Crystal	Theory	Remark	Ev(In0.5Ga0.5P) - Ev(In0.4375Al0.125Ga0.4375P) [eV]
In0.5Ga0.5P/In0.4375Al0.125Ga0.4375P on GaAs(110)	ML-HSE06 + SOC	this method failed a lab check	0.1